ML estimates (not calculations):

| crystal | symmetry | case | method | remark | result |
|---|---|---|---|---|---|
| GeGa2Mg | P-3 | - | ML-r2SCAN meta-GGA | - | shear modulus 23.2 GPa |
| Sr₃WO₆ (tristrontium tungstate) | #148 | Hᵢ | ML-DD-RSH-CAM | further charges may be stable | transition level above valence band (+1/0) 4.78 eV |